Cs2Nb2P2S11 in #11 by ML-r2SCAN+rVV10 shifted to the HSE06 gap => coefficient of direct absorption for 589 nm light 0.0 per μm
LaIn2Ir2Au2 intermetallic in #166 by ML-r²SCAN => energy of the lowest plasmon mode 11.9 eV